Values estimated by a neural network for possibly hypothetical materials (not simulated directly)

When an α-Ti$_{3}$AlC$_{2}$ (0001)/hexagonal TaB$_{2}$ (0001) junction is calculated with ML-r2SCAN+rVV10 (remark: this method failed a lab check), the separation work is 6.46 J/m^2.

We ran ML-r2SCAN+rVV10 on an orthorhombic SiSe$_{2}$ (110)/tetragonal NiSi$_{3}$P$_{4}$ (100) junction (remark: this method failed a lab check) and found that its separation work is 0.18 J/m^2.

We ran ML-r2SCAN+rVV10 on P63/mmc Zr(10-10) on I-42m Cu2ZnGeS4(110) (remark: this method failed a lab check) and found that its separation work is 3.35 J/m^2.

When an antifluorite Li$_{2}$O (111)/matlockite-type PbBrF (001) junction is calculated with ML-r2SCAN+rVV10 (remark: this method failed a lab check), the separation work is 0.20 J/m^2.

When Fm-3m SrS(100) on Fm-3m MnO(100) is calculated with ML-r2SCAN+rVV10 (remark: this method failed a lab check), the separation work is 0.70 J/m^2.

We ran ML-r2SCAN+rVV10 on Pnma Ni2Si(100) on F-43m AlSb(110) (remark: this method failed a lab check) and found that its separation work is 2.24 J/m^2.

We ran ML-r2SCAN+rVV10 on a cubic CaS (100)/MgAl$_{2}$Ge$_{2}$ (0001) (P-3m1) junction (remark: this method failed a lab check) and found that its separation work is 0.82 J/m^2.

We ran ML-r2SCAN+rVV10 on a monoclinic TaAs$_{2}$ (20-1)/zinc-blende MgS (100) junction (remark: this method failed a lab check) and found that its separation work is 0.70 J/m^2.

When Pm-3m ScPt(111) on P-1 In4Sn3O12(001) is calculated with ML-r2SCAN+rVV10 (remark: this method failed a lab check), the separation work is 3.38 J/m^2.

When C2/c BiVO4(010) on Pm-3m MgPd(110), fit 4 is calculated with ML-r2SCAN+rVV10 (remark: this method failed a lab check), the separation work is 1.41 J/m^2.

When C2/c LiTa3O8(110) on P3221 SiO2(10-10) is calculated with ML-r2SCAN+rVV10 (remark: this method failed a lab check), the separation work is 2.86 J/m^2.

When a cubic HfN (100)/hexagonal GaS (0001) junction is calculated with ML-r2SCAN+rVV10 (remark: this method failed a lab check), the separation work is 0.98 J/m^2.

When a hexagonal WB$_{2}$ (0001)/GeC (110) (F-43m) junction is calculated with ML-r2SCAN+rVV10 (remark: this method failed a lab check), the separation work is 4.54 J/m^2.

When a cubic LaPb$_{3}$ (110)/hexagonal Pd$_{2}$Si (11-21) junction is calculated with ML-r2SCAN+rVV10 (remark: this method failed a lab check), the separation work is 1.94 J/m^2.

When a bcc Cs (110)/hexagonal WS$_{2}$ (0001) junction is calculated with ML-r2SCAN+rVV10 (remark: this method failed a lab check), the separation work is 0.56 J/m^2.

When a rhombohedral Ba$_{3}$W$_{2}$O$_{9}$ (01-12)/rock-salt MgO (100) junction is calculated with ML-r2SCAN+rVV10 (remark: this method failed a lab check), the separation work is 0.54 J/m^2.

We ran ML-r2SCAN+rVV10 on R-3m BaNiF6(11-20) on Fm-3m NbC(100) (remark: this method failed a lab check) and found that its separation work is 2.11 J/m^2.

When a fcc Pb (100)/rhombohedral RhF$_{3}$ (10-14) junction is calculated with ML-r2SCAN+rVV10 (remark: this method failed a lab check), the separation work is 2.24 J/m^2.

We ran ML-r2SCAN+rVV10 on C2 Ni5Ge3(001) on P21/c La2SiO5(10-1) (remark: this method failed a lab check) and found that its separation work is 1.22 J/m^2.

We ran ML-r2SCAN+rVV10 on I4/mcm FeSn2(110) on P-3m1 MgO2H2(0001) (remark: this method failed a lab check) and found that its separation work is 0.32 J/m^2.

We ran ML-r2SCAN+rVV10 on a hexagonal Hf$_{2}$S (0001)/tetragonal MgF$_{2}$ (100) junction (remark: this method failed a lab check) and found that its separation work is 1.17 J/m^2.

When a tetragonal ZrO$_{2}$ (100)/orthorhombic SiSe$_{2}$ (010) junction is calculated with ML-r2SCAN+rVV10 (remark: this method failed a lab check), the separation work is 0.37 J/m^2.

We ran ML-r2SCAN+rVV10 on a cubic Sc$_{2}$O$_{3}$ (110)/cubic BaSnO$_{3}$ (110) junction (remark: this method failed a lab check) and found that its separation work is 1.60 J/m^2.

When a rhombohedral RbNdSe$_{2}$ (10-14)/trirutile MgTa$_{2}$O$_{6}$ (100) junction is calculated with ML-r2SCAN+rVV10 (remark: this method failed a lab check), the separation work is 0.70 J/m^2.